Properties predicted by machine learning (not simulated directly).

Formula	Space group	Case	Functional	Remark	Result
SiSe$_{2}$	P2$_{1}$/c	Bi substituting for Si	an ML model of the study of a defect (r2SCAN+rVV10, against HSE06's band edges, with one trapped carrier's self-interaction removed)	further charges may be stable	E$_{form}$ (mid-gap Fermi level, growth conditions favoring the defect) 1.25 eV
single-layer ZrSe$_{2}$ in contact with ZrSiTe	-	-	ML-r2SCAN+rVV10	-	unrelaxed work of adhesion 0.27 J/m2
BaAu3Sb	P4/nmm	-	ML-r²SCAN	-	enthalpy of formation -0.58 eV per atom
PdGeS$_{3}$	C2/m	(001) surface plane	ML-r2SCAN+rVV10	-	γ$_{surf}$ 0.14 J/m2